Provenance: each value below was estimated by a machine-learned model emulating the named method, and none was calculated or measured. Some random noise has been added.

ML-predicted HSE06 predicts the pair binding energy for a complex of substitutional La on the Si site and one F atom in place of a host Si atom at nearest-neighbour separation in SiGe, ordered as zinc blende (the real alloy is random) (remark: all defects neutral) to be 2.6 eV.
Note on an interstitial Cr atom next to N substituting for Si in SiGe (F-43m): binding energy (energy released when two neutral defects form a neutral pair) with ML-predicted HSE06 is 2.8 eV.
If ML-predicted HSE06 is used for an interstitial Cu atom added to a vacancy whose nearest neighbours include two Te in Ge (remark: all defects neutral), the resulting binding energy of the added interstitial is about 2.9 eV.
What does ML-predicted HSE06 give for the pair stabilization energy (energy saved by combining two neutral defects into a neutral complex) of a single Pd atom replacing Si next to the Ta_i defect in silicon? 1.9 eV.
Based on ML-predicted HSE06, the pair binding strength (energy by which the neutral pair lies below its separate neutral constituents) for Pd at a site normally held by Si paired with Sc at a site normally held by Ge at nearest-neighbour distance in SiGe (F-43m) is estimated at 2.2 eV.
As for Ge (Fd-3m) containing interstitial Hf attached to a cluster of four Bi substituted next to a vacancy, the sequential binding energy (energy with which the preformed neutral cluster holds one further neutral interstitial) with ML-predicted HSE06 comes out at 0.6 eV.
Our ML-predicted HSE06 estimate of the defect-pair binding energy (all species neutral, positive for attraction) for substitutional Si and one Te atom in place of a host Ge atom in adjacent positions in the Ge (Fd-3m) lattice is 0.2 eV.
